# Machine-learning estimates for possibly hypothetical materials

With ML-r2SCAN meta-GGA, we obtain for Sr2ZrSnO6 in Fm-3m a RI of 1.99.
With ML-r2SCAN meta-GGA, we obtain for LaFeCu3Ge4Rh5 in P4/m an atomization energy per atom of 5.02 eV atom⁻¹.
Calculations on AlV2Pt3O6 in I4mm with ML-r2SCAN meta-GGA yield a v_l of 5.75 km s⁻¹.
With ML-r2SCAN meta-GGA, we obtain for Zr4AlFeRh6 in P2_1 a μ_0M_s of 0.134 T.